Compound, Symmetry, Case, Method, Remark, Result
amorphous Al43Si35Sr22 oxide, -, -, ML-hybrid DFT (HSE06), a learned potential made the glass, predicted gap with tail states 5.37 eV
Ge/In0.125Ga0.875As0.75P0.25 on InP(001), -, -, ML-HSE06 with spin–orbit coupling, this method failed a lab check, electron barrier from the first layer into the second 0.13 eV
CdInSbTe, #29, -, ML-hybrid DFT (HSE06), -, predicted band gap 0.98 eV
"glassy Si-Hf-Zn-O-N (cation ratio Si:Hf:Zn = 57:32:11, N/(N+O) = 0.5)", -, -, ML-r2SCAN+rVV10, a learned potential made the glass, Young's modulus 146 GPa
"glassy Si-Al-Zr-B-O-N (cation ratio Si:Al:Zr:B = 35:31:25:9, N/(N+O) = 0.33)", -, -, ML-r2SCAN with HSE06's shift, a learned potential made the glass; this method failed a lab check, predicted Tauc gap 4.00 eV
FeGeHO4, #2, -, ML-r2SCAN+U, -, bulk modulus 142 GPa
BiKSn(010) slab, #44, -, ML-DFT (r2SCAN), -, ionization energy 3.11 eV
Al10ScW(110) slab, #33, -, ML-DFT (r2SCAN), -, surface energy 1.24 J/m2
MoNi3P2Zr, #62, -, ML-DFT (r2SCAN), -, predicted band gap 0.00 eV
K4H19C12N13O23, #111, -, ML-r2SCAN+rVV10, -, shear modulus 9.3 GPa
CaHgO6Ti2, #26, -, ML-DFT (r2SCAN), -, bulk modulus 163 GPa
Cs2O6RuTi, #13, -, ML-DFT (r2SCAN), -, bulk modulus 34.5 GPa
Y(HSO3)(SO3)·2H2O, #19, -, ML-r2SCAN+rVV10, -, mean electron effective mass 5.0 m_e
Hg8MgPbZn2Zr, #123, -, ML-r2SCAN+rVV10, -, plasma frequency 5.40 eV
LaPt2 on InAs(110), -, -, ML-r2SCAN with HSE06 band edges, this method failed a lab check, electron barrier -0.51 eV
PdSi on ZnO(10-10), -, -, ML-DFT (r2SCAN), -, interface energy 0.22 J/m²
"glassy Hf-Lu-O-N (cation ratio Hf:Lu = 57:43, N/(N+O) = 0.5)", -, -, ML-DFT (r2SCAN), a learned potential made the glass, static dielectric constant 21.6
Zn2SnO4, Cmmm, Li on Zn's site, ML-hybrid DFT (HSE06), further charges may be stable, transition level above valence band (0/-1) 0.79 eV
Ac2Cs4F9H3Na2(111) slab, #221, -, ML-DFT (r2SCAN), -, surface energy 0.35 J/m2
Zr8Si9Ge3, I4/mmm, -, ML-DFT-PBEsol, -, bulk modulus 137 GPa
"glassy Sb–Te–Se (9 at.% Sb, 27 at.% Te and 64 at.% Se)", -, -, ML-r2SCAN+rVV10, a learned potential made the glass, density 4.97 g/cm³
Pmc21 ScAlN2(100) [wurtzite (11-20)] covered by Imm2 SrSi6N8(110), -, -, ML-r2SCAN+rVV10 with HSE06 band edges, -, valence offset (film less substrate) -0.12 eV
Co, Fm-3m, dilute Ru solute, ML-DFT (r2SCAN), -, heat of solution from its element 0.75 eV
N3Sr3Ta, #63, -, ML-DFT (r2SCAN), -, electronic permittivity 7.19
Ca2Cr2FeO8Ti(010) slab, #31, -, an ML model of the study of adsorption in HSE06+D4 (starting from r2SCAN's structures), -, adsorption energy of O by HSE06+D4 -0.19 eV
Ho2O7Si2, #12, "Si-on-Ho antisite, Δμ at the growth limit of lowest defect ΔH_f", ML-r2SCAN with HSE06 band edges, further charges may be stable, formation energy with Fermi level in mid gap 1.81 eV
Pb2PtZn4, #65, -, ML-DFT (r2SCAN), -, bulk modulus 66 GPa
LaSc2In9, P42/mnm, -, ML-DFT (r2SCAN), -, shear modulus 26.1 GPa
amorphous Nb67La29Zr4 oxide, -, -, ML-r2SCAN+rVV10, a learned potential made the glass, density 5.11 g/cm³
"Al0.375In0.625P/ZnTe0.125Se0.875 heterostructure, strained to GaAs (001)", -, -, ML-HSE06 with spin–orbit coupling, this method failed a lab check, hole barrier from the first layer into the second 0.04 eV
F12MoNa3Zn4, #146, -, ML-r2SCAN+rVV10, -, shear modulus 26.9 GPa
In2NiSb3, #38, -, ML-r2SCAN+rVV10, without LO-TO splitting, highest zone-center phonon frequency 207 cm-1